| Crystal | Symmetry | Functional | Birefringence at 589 nm |
|---|---|---|---|
| C3H18N3Na3O9S3 | R-3, No. 148 | ML-r2SCAN+rVV10 shifted to the HSE06 gap | 0.184 |
| CeK2N6O18 | P21/c, No. 14 | ML-r2SCAN shifted to the HSE06 gap | 0.066 |
| AuS2Y | P-421m, No. 113 | ML-r2SCAN+rVV10 shifted to the HSE06 gap | 0.28 |
| As2MgNi2O8 | R-3, No. 148 | ML-r2SCAN+U shifted to the HSE06 gap | 0.0216 |
| AgAlO8W2 | C2/m, No. 12 | an ML model of an independent-particle absorption spectrum (r2SCAN, shifted to HSE06's gap) | 0.092 |
| AsCl3F6P2 | P1, No. 1 | ML-r2SCAN+rVV10 shifted to the HSE06 gap | 0.104 |
| B4NiO10Sc2 | P21/c, No. 14 | ML-r2SCAN+U shifted to the HSE06 gap | 0.040 |
| Mg7SCl12 | R-3 | ML-r2SCAN+rVV10 shifted to the HSE06 gap | 0.0045 |
| Ca6CoFr11H26 | I4/mmm, No. 139 | ML-r2SCAN shifted to the HSE06 gap | 0.0034 |
| Cs2K3InI6 | C2/m | ML-r2SCAN+rVV10 shifted to the HSE06 gap | 0.0109 |
| Bi2O7Sb2Sr | Pnnm, No. 58 | ML-r2SCAN shifted to the HSE06 gap | 0.105 |
| CeF3N9Tl3Zr2 | P21/m, No. 11 | ML-r2SCAN shifted to the HSE06 gap | 0.43 |
| BeHg2Se3 | Imm2, No. 44 | ML-r2SCAN+rVV10 shifted to the HSE06 gap | 0.198 |
| C10H10O4 | P-1, No. 2 | ML-r2SCAN+rVV10 shifted to the HSE06 gap | 0.41 |
| Ga6SeTe5 | P-62m, No. 189 | ML-r2SCAN+rVV10 shifted to the HSE06 gap | 0.163 |
| Sr3TiVCrO9 | P-1 | ML-r2SCAN+U shifted to the HSE06 gap | 0.087 |